| Crystal | Functional | Remark | Gate electrode EWF [eV] |
|---|---|---|---|
| CaIr electrode on a-SiO2 | ML-r2SCAN | a learned potential made the glass; this method failed a lab check | 3.03 |
| crystalline AgZr electrode on a-ZrO2 | ML-r2SCAN | a learned potential made the glass; this method failed a lab check | 3.62 |
| largely disordered SbSc on amorphous HfO2 with 7 O/nm² between them | ML-r2SCAN | a learned potential made the glass; this method failed a lab check | 3.95 |
| Pd3Tc electrode on a-SiO2 | ML-r2SCAN | a learned potential made the glass; this method failed a lab check | 4.58 |
| crystalline WTi electrode on a-SiO2 | ML-r2SCAN | a learned potential made the glass; this method failed a lab check | 4.04 |
| NNi electrode on a-SiO2 | ML-r2SCAN | a learned potential made the glass; this method failed a lab check | 4.20 |
| Mg3Y electrode on a-ZrO2 | ML-r2SCAN | a learned potential made the glass; this method failed a lab check | 3.53 |
| largely disordered HfSr electrode on a-HfSiO4 | ML-r2SCAN | a learned potential made the glass; this method failed a lab check | 3.58 |
| Zr3Sr on amorphous HfO2 with 2 O/nm² between them | ML-r2SCAN | a learned potential made the glass; this method failed a lab check | 3.28 |
| crystalline V3NbC4 electrode on a-ZrO2 | ML-r2SCAN | a learned potential made the glass; this method failed a lab check | 4.22 |
| crystalline Ta3NbC4 electrode on a-HfO2 | ML-r2SCAN | a learned potential made the glass; this method failed a lab check | 3.95 |
| crystalline CuNb electrode on a-Al2O3 | ML-r2SCAN | a learned potential made the glass; this method failed a lab check | 4.02 |
| Ta3Zr electrode on a-ZrO2 | ML-r2SCAN | a learned potential made the glass; this method failed a lab check | 3.81 |
| TiSi electrode on a-HfO2 | ML-r2SCAN | a learned potential made the glass; this method failed a lab check | 3.72 |
| PdSb electrode on a-HfO2, interfacial oxygen 4.5 nm⁻² | ML-r2SCAN | a learned potential made the glass; this method failed a lab check | 5.38 |
| InRu electrode on a-SiO2 | ML-r2SCAN | a learned potential made the glass; this method failed a lab check | 4.01 |
| crystalline Ti3IrN4 on amorphous Al2O3 | ML-r2SCAN | a learned potential made the glass; this method failed a lab check | 3.67 |
| Cd3Bi electrode on a-ZrO2, interfacial oxygen 2 nm⁻² | ML-r2SCAN | a learned potential made the glass; this method failed a lab check | 4.46 |
| crystalline Ta3NbC4 electrode on a-Al2O3 | ML-r2SCAN | a learned potential made the glass; this method failed a lab check | 3.88 |
| BiY on amorphous HfO2 | ML-r2SCAN | a learned potential made the glass; this method failed a lab check | 3.36 |
| CdNb electrode on a-HfO2, interfacial oxygen 7 nm⁻² | ML-r2SCAN | a learned potential made the glass; this method failed a lab check | 4.41 |
| crystalline Ni3WN4 electrode on a-HfO2, interfacial oxygen 4.5 nm⁻² | ML-r2SCAN | a learned potential made the glass; this method failed a lab check | 5.02 |
| Zr3B electrode on a-ZrO2 | ML-r2SCAN | a learned potential made the glass; this method failed a lab check | 3.68 |
| CoOs on amorphous HfSiO4 with 2 O/nm² between them | ML-r2SCAN | a learned potential made the glass; this method failed a lab check | 5.01 |